Note: every value here is a machine-learned estimate of the named method's result; none was calculated or measured. Some random noise has been added.

This section concerns a dopant-vacancy complex of composition P4V in Si (Fd-3m) with the Ti interstitial attached, whose interstitial detachment energy (cost of moving the added interstitial far from the cluster, all species neutral) in ML-HSE06 is 2.51 eV.
In the ML-r2SCAN description of Al2SiO5(001) (andalusite structure) covered first with N at an areal density of 13.9 nm^-2 and then with Ru(0001) (remark: not checked against measurements), the relaxed work of separation (impurity left on the energetically preferred surface) is 0.6 J/m².
Next is Pt at an interstitial site at the junction of Hf5Ge3 and Ge(111) (remark: an idealized interface), where ML-r2SCAN puts the segregation energy (best interface site versus semiconductor bulk, negative values favour pile-up) at about -2.8 eV.
The energy of segregation (dopant at the optimal interface site minus dopant in the semiconductor) obtained with ML-r2SCAN for Sn at a site normally held by Si at the interface of SiGe(110) with an overlayer of Sc3Si5 (remark: an idealized interface) is about -0.9 eV.
In the ML-HSE06 description of the first-neighbour pair formed by the Ca-on-Ge substitution and the Cl_O substitutional defect in quartz-type GeO2 (remark: all defects neutral), the defect-pair binding energy is 5.9 eV.
The value we adopt for the ML-HSE06 neutral complex binding energy of an extra Co atom between lattice sites paired with Ba on the Ge sublattice at nearest-neighbour distance in germanium is 1.9 eV.
The ML-HSE06 data give the binding energy (energy released when two neutral defects form a neutral pair) for Sn on the Si sublattice with one In atom in place of a host Si atom as its nearest neighbour in SiGe, ordered as zinc blende (the real alloy is random) as 0.3 eV.
The ML-r2SCAN number for the interface segregation energy (lowest-energy interface site minus semiconductor bulk site) of the F_i defect at the interface between amorphous SiO2 and Ge(001) (remark: an idealized interface; a learned potential made the glass) is -2.2 eV.
In this work, the separation energy per unit area (after relaxation, impurity kept on the side that minimizes the energy) for Sr(111) in contact with Al-ended 211 MAX-type V2AlC(0001) across an interface containing a sheet density of 1.3e15 Cr atoms per cm² (remark: this method has passed no lab check, and failed one on pairs that react) at the ML-r2SCAN+rVV10 level is about 1.67 J/m².
For the work of separation for an interface holding an amount of Mn equivalent to 0.56 ML between Ni(111) and α-silicon nitride-type Si3N4(0001) (remark: this method failed its lab check), the ML-r2SCAN+rVV10 value is about 3.37 J/m².
Note on B-ended aluminium diboride-type HfB2(0001) covered first with 1/3 ML of C and then with Al3Sc(111) (remark: this method has passed no lab check, and failed one on pairs that react): relaxed work of separation (cost per unit area of detaching the film, with the impurity on the more favourable face) with ML-r2SCAN+rVV10 is 3.6 J/m².
[ML-r2SCAN] The interfacial segregation energy (energy at the preferred interface site, taking the semiconductor interior as zero) for the N_Si substitutional defect at the Si(111) face beneath a layer of NbO (remark: an idealized interface) is -2.7 eV.
As for the Os(0001)/NiGe(111) (MnP structure) junction incorporating an amount of S equivalent to 0.25 ML (remark: not checked against measurements), the separation energy per unit area (after relaxation, impurity kept on the side that minimizes the energy) with ML-r2SCAN comes out at 0.7 J/m².
Next is interstitial S where amorphous Lu0.8Nb0.2O1.7 meets Ge(001) (remark: an idealized interface; a learned potential made the glass), where ML-r2SCAN puts the best-site segregation energy at -2.0 eV.
